Machine-learning estimates for possibly hypothetical materials

ML-HSE06 run on AgGaS4Zn2 in I-42m, tetragonal, (101)-oriented surface, from the bulk band edges finished: IP = 6.51 eV
ML-r2SCAN run on BiF7PtSSr in P4/nmm, tetragonal, (100)-oriented surface, from the bulk band edges finished: IP = 7.03 eV
ML-HSE06 run on HfO2 in P4_2/nmc, tetragonal, (100)-oriented surface, from the bulk band edges finished: IP = 6.98 eV
ML-r²SCAN+U run on B3NiO7Sc in Cmme, orthorhombic, (010)-oriented surface, from the bulk band edges finished: IP = 7.78 eV
ML-r²SCAN+rVV10 run on Ba2Se2SiTe2 in P2_1/m, monoclinic, (10-1)-oriented surface, from the bulk band edges finished: IP = 4.21 eV
ML-HSE06 run on O4SrTe in Cmce, orthorhombic, (100)-oriented surface, from the bulk band edges finished: IP = 6.71 eV
ML-HSE06 run on As8GaIn7 in F-43m, cubic, (331)-oriented surface, from the bulk band edges finished: IP = 5.11 eV
ML-HSE06 run on C6H18MnN4Se3W in P-1, (001) surface, from the bulk band edges finished: IP = 4.44 eV
ML-r²SCAN+rVV10 run on BaBiFMg in P4/nmm, tetragonal, (101)-oriented surface, from the bulk band edges finished: IP = 3.61 eV
ML-HSE06 run on GdIn3N4 in Cm, monoclinic, (010)-oriented surface, from the bulk band edges finished: IP = 4.96 eV
ML-HSE06 run on Na2O in Pnma, (102) surface, from the bulk band edges finished: IP = 3.40 eV
ML-r2SCAN run on NaAlGeSe4 in I-4, (102) surface, from the bulk band edges finished: IP = 6.30 eV
ML-HSE06 run on HgNaO4P in Cmcm, orthorhombic, (100)-oriented surface, from the bulk band edges finished: IP = 7.68 eV
ML-r2SCAN run on dolomite-type B2BaO6Sn, (0001)-oriented surface, from the bulk band edges finished: IP = 4.24 eV
ML-r2SCAN run on F6Li2Sn in P4_2/mnm, tetragonal, (110)-oriented surface, from the bulk band edges finished: IP = 10.71 eV
ML-HSE06 run on BaOSZn in Cmcm, orthorhombic, (041)-oriented surface, from the bulk band edges finished: IP = 4.76 eV
ML-r²SCAN+rVV10 run on As2BaRa2 in I4/mmm, tetragonal, (001)-oriented surface, from the bulk band edges finished: IP = 2.37 eV
ML-r2SCAN run on CaGeO3 in P-1, triclinic, (010)-oriented surface, from the bulk band edges finished: IP = 6.33 eV
ML-HSE06 run on Sm2MgSnO6 in P1, (010) surface, from the bulk band edges (remark: 4f levels left out) finished: IP = 7.24 eV
ML-HSE06 run on AsKO4Sr in Pnma, orthorhombic, (001)-oriented surface, from the bulk band edges finished: IP = 6.09 eV
ML-r2SCAN run on As3BaRa2Rb3 in C222, orthorhombic, (021)-oriented surface, from the bulk band edges finished: IP = 2.04 eV
ML-HSE06 run on Br5GaRb4 in I4, tetragonal, (101)-oriented surface, from the bulk band edges finished: IP = 5.59 eV
ML-HSE06 run on AcMgIO6 in P312, (11-20) surface, from the bulk band edges finished: IP = 8.37 eV
ML-r²SCAN+rVV10 run on Bi2AsS2 in C2/m, (10-1) surface, from the bulk band edges finished: IP = 4.78 eV
ML-r2SCAN run on KO4RbRu in P2_1/m, monoclinic, (210)-oriented surface, from the bulk band edges finished: IP = 4.66 eV
ML-r2SCAN run on Ba2Mg3O5 in C2/m, monoclinic, (10-1)-oriented surface, from the bulk band edges finished: IP = 3.81 eV
ML-r2SCAN run on Ca2CoMoO6 in C2/m, monoclinic, (100)-oriented surface, from the bulk band edges finished: IP = 5.32 eV
ML-HSE06 run on O6PtSrTe in P312, trigonal, (0001)-oriented surface, from the bulk band edges finished: IP = 4.71 eV
ML-HSE06 run on CuO48W12Y11 in C2/m, monoclinic, (111)-oriented surface, from the bulk band edges finished: IP = 4.84 eV
ML-HSE06 run on BiCd2O6Sb in R3, rhombohedral, (01-12)-oriented surface, from the bulk band edges finished: IP = 5.96 eV
ML-r²SCAN+rVV10 run on CdGeS2 in P21/c, (010) surface, from the bulk band edges finished: IP = 5.55 eV
ML-r²SCAN+rVV10 run on Ba2Mg2P3 in C2/m, (11-2) surface, from the bulk band edges finished: IP = 3.21 eV